Within ML-r2SCAN+rVV10 with HSE06 band edges, the ScN(100) [Fm-3m]/SrHBr(001) [P4/nmm] heterojunction is found to have a valence offset (film less substrate) of 3.16 eV.
Ba3Lu4Cu2TeO13 (Pnma) was studied in ML-hybrid DFT (HSE06), where its predicted band gap equals 3.04 eV.
The (11-20) surface of Sc3Pt2 (P-3m1) was studied in ML-DFT (r2SCAN), where its surface energy equals 1.35 J/m2.
Rb2VF5 (P4/mmm) was studied in ML-hybrid DFT (HSE06), where its predicted band gap equals 3.82 eV.
Within ML-HSE06 + SOC, the AlxGa1−xN (x = 0.25)/In0.25Al0.125Ga0.625N heterojunction, pseudomorphic on Al0.5Ga0.5N(10−10) (remark: this method failed a lab check) is found to have an electron barrier from the first layer into the second of -0.77 eV.
Within ML-hybrid DFT (HSE06), amorphous Si68V32 oxynitride with 18% N (remark: a learned potential made the glass) is found to have a predicted gap with tail states of 3.33 eV.
Within ML-DFT (r2SCAN), Cd2SnTe3 (R3m) is found to have a hole mass of 0.52 m_e.
Au(111) on KBr(110) (rock salt structure) was studied in ML-r2SCAN+rVV10 (remark: this method failed a lab check), where its work of separation equals 0.44 J/m².
a-B0.9Nb0.1O1.6 in contact with Ge was studied in ML-r2SCAN with hybrid band edges (remark: a learned potential made the glass; this method failed a lab check), where its electron barrier equals 2.99 eV.
Within ML-PBE0, LaTaWN3O2 (F222) is found to have a static dielectric constant of 40.7.
Within ML-DFT (r2SCAN), a-Al2O3 with a largely disordered Hf3Zn metal gate (remark: a learned potential made the glass) is found to have a unrelaxed work of separation of 3.85 J/m².
Within ML-RPBE, a VFe3Ga2(010) slab (Cmmm) is found to have an adsorption energy of CO by RPBE of -1.56 eV.
a CaNb5Pd6(001) slab (P4/mmm) was studied in ML-DFT (r2SCAN), where its work function equals 2.25 eV.
The (201) surface of Ti4MoNi3 (Pmma) was studied in ML-DFT (r2SCAN), where its surface energy equals 2.16 J/m2.
the β-Al1.25In0.25Ga0.5O3/β-(AlxIn1−x)2O3 (x = 0.75) heterojunction, pseudomorphic on β-Ga2O3(−201) was studied in an ML model of a dielectric-dependent hybrid + SOC (remark: this method failed a lab check), where its electron barrier from the first layer into the second equals 0.24 eV.
Within ML-r2SCAN+rVV10, an AgAlTe2(110) [I-42d]/MoSe2(0001) [P6_3/mmc] junction (remark: this method failed a lab check) is found to have a work of separation of 0.20 J/m².
Within ML-r2SCAN+rVV10, a NbP(001) [I4_1md]/LiCl(100) [Fm-3m] junction (remark: this method failed a lab check) is found to have a work of separation of 0.72 J/m².
Within ML-DFT (r2SCAN), Sr2RhLa3Si4 (P-4m2) is found to have a plasma frequency of 1.73 eV.
Va_Nb in Ag3NbS4 (P-43m) was studied in ML-hybrid DFT (HSE06) (remark: further charges may be stable), where its transition level above valence band (0/-1) equals 1.15 eV.
amorphous Ta63Si28Al9 oxide was studied in ML-DFT (r2SCAN) (remark: a learned potential made the glass), where its static dielectric constant equals 11.2.
Within ML-DFT (r2SCAN), Bi4Pt3Zn (Pmm2) is found to have a formation energy of -0.23 eV/atom.
Zn7BeTeSe7 (P3m1) was studied in ML-DFT (r2SCAN), where its electronic permittivity by r2SCAN equals 6.38.
Eu_Zn in ordered Mg0.25Zn0.75Se (P-43m) was studied in ML-DD-RSH-CAM (remark: further charges may be stable), where its transition level above valence band (+1/0) equals 0.95 eV.
Within ML-r2SCAN with HSE06 band edges, O_i in CsNaMoO4 (Cc) (remark: further charges may be stable) is found to have a transition level above valence band (+1/0) of 1.05 eV.